Estimates for ideal, clean interfaces

Im-3m W(110) on P21/c XeF3(11-1)
functional: surrogate r²SCAN+rVV10
remark: this method failed a lab check: work of separation
work of separation: 5.06 J m-2

MgPdF6(01-12) covered by PdCoO2(01-15)
functional: surrogate r²SCAN+rVV10
remark: this method failed a lab check: work of separation
work of separation: 1.47 J m-2

Si2N2O(100) covered by La10Si8O3(10-10)
functional: surrogate r²SCAN+rVV10
remark: this method failed a lab check: work of separation
work of separation: 2.93 J m-2

Sr2TiO4(001) covered by LuMg(100)
functional: surrogate r²SCAN+rVV10
remark: this method failed a lab check: work of separation
work of separation: 2.47 J m-2

ScS(100) covered by WSi2(001)
functional: surrogate r²SCAN+rVV10
work of separation: 1.87 J m-2

Si(111) covered by V(110)
functional: surrogate r²SCAN+rVV10
remark: this method failed a lab check: work of separation
work of separation: 3.98 J m-2

cubic GeTe(110) covered by ZrB12(110)
functional: surrogate r²SCAN+rVV10
remark: this method failed a lab check: work of separation
work of separation: 1.69 J m-2

Fm-3m Cu(111) on F-43m BeSe(111)A
functional: surrogate r²SCAN+rVV10
remark: this method failed a lab check: work of separation
work of separation: 1.18 J m-2